{"formula": "Nd3ScO6", "sg": "R-3", "case": "interstitial O", "xc": "ML-HSE06", "remark": "further charges may be stable; 4f levels left out", "(+1/0) CTL above the VBM [eV]": 0.66}
{"formula": "Sb(0001) on Zr-ended CaZrO3(010) (orthorhombic perovskite structure)", "xc": "ML-r²SCAN+rVV10", "remark": "this method failed a lab check", "work of separation [J m-2]": 0.43}
{"formula": "amorphous Ta63Ti18Bi12Ba7 oxide", "xc": "ML-r²SCAN", "remark": "a learned potential made the glass", "low-frequency dielectric constant": 21.5}
{"formula": "LaRh5", "sg": "#74", "case": "(121) facet", "xc": "ML-r²SCAN", "E_ads of OOH (r2SCAN) [eV]": 2.26}
{"formula": "melt-quenched amorphous Si31Al5.5O50.2N13.3", "xc": "ML-r²SCAN+rVV10", "remark": "a learned potential made the glass", "mass density [g/cc]": 2.52}
{"formula": "In(101)/ML TiS3", "xc": "ML-r²SCAN+rVV10", "unrelaxed work of adhesion [J m-2]": 0.51}
{"formula": "Fm-3m Al(111) on Cmcm CaPtO3(010)", "xc": "ML-r²SCAN+rVV10", "remark": "this method failed a lab check", "work of separation [J m-2]": 5.01}
{"formula": "melt-quenched amorphous arsenic-boron-sulfur (15 at.% As, 8 at.% B and 77 at.% S)", "xc": "ML-r²SCAN", "remark": "a learned potential made the glass", "low-frequency dielectric constant": 6.07}
{"formula": "MgSn2O5", "sg": "#63", "case": "carriers: holes", "xc": "ML-HSE06 with spin-orbit coupling where it matters, averaged at 300 K, over all directions", "average hole effective mass (HSE06) [m0]": 1.77}
{"formula": "Os(0001) deposited on TaN(001) (rock salt type)", "xc": "ML-r²SCAN+rVV10", "remark": "this method failed a lab check", "work of separation [J m-2]": 4.25}
{"formula": "ZnBe7O8", "sg": "#111", "case": "(100) facet", "xc": "ML-r²SCAN", "ionization potential [eV]": 6.58}
{"formula": "interface of In0.25Al0.0625Ga0.6875As with GaAs on InP(110)", "xc": "ML-HSE06 + SOC", "remark": "this method failed a lab check", "conduction band discontinuity ΔE_c (positive if higher in GaAs) [eV]": 0.00}
{"formula": "La0.8Nb0.2O1.7/Si gate stack", "xc": "ML-r²SCAN with hybrid band edges", "remark": "a learned potential made the glass; this method failed a lab check", "conduction band discontinuity ΔE_c (positive if higher in La0.8Nb0.2O1.7) [eV]": 1.67}
{"formula": "CaAl9ZrO15(BO3)", "sg": "#176", "xc": "ML-r²SCAN", "mean κ_lat at 300 K with no phonon–isotope scattering (r2SCAN phonon BTE) [W m-1 K-1]": 6.6}
{"formula": "a-Al-Hf-Ba-O (cation ratio Al:Hf:Ba = 50:28:22)", "xc": "ML-r²SCAN+rVV10", "remark": "a learned potential made the glass", "mass density [g/cc]": 5.49}
{"formula": "Sr5VCuRhO9", "sg": "#63", "xc": "ML-r²SCAN", "bulk modulus B [GPa]": 119}
{"formula": "melt-quenched amorphous Al31.9Si14.3O8.1N45.7", "xc": "ML-r²SCAN", "remark": "a learned potential made the glass", "low-frequency dielectric constant": 9.8}
{"formula": "amorphous Y0.6Ga0.4O1.29N0.14 on 4H-SiC", "xc": "ML-r²SCAN with hybrid band edges", "remark": "a learned potential made the glass; this method failed a lab check", "conduction band discontinuity ΔE_c (positive if higher in Y0.6Ga0.4O1.29N0.14) [eV]": -0.18}
{"formula": "C7H12Li2O11S", "sg": "P-1", "xc": "ML-r²SCAN+rVV10", "valence-band hole effective mass [m0]": 10.7}
{"formula": "Sc3Al2B2", "sg": "#65", "xc": "ML-r²SCAN, from the Fermi surface", "mean plasma energy ħω_p [eV]": 3.30}
{"formula": "NiTi2O5", "sg": "#15", "case": "at T = 300 K", "xc": "ML-r²SCAN+U", "κ_lat without phonon-isotope scattering [W m-1 K-1]": 8.4}
{"formula": "Y2C2O7", "sg": "#12", "case": "Y and C on each other's sites, charge: 0", "xc": "ML-r²SCAN", "formation energy of a pair of neighbouring anti-site defects [eV]": 5.05}
{"formula": "bilayer of Pd5AlI2", "xc": "ML-r²SCAN+rVV10", "remark": "this method failed a lab check", "work of separation [J m-2]": 0.385}
{"formula": "BaLaC4", "sg": "#12", "xc": "ML-r²SCAN+rVV10", "predicted VBM–CBM gap [eV]": 0.00}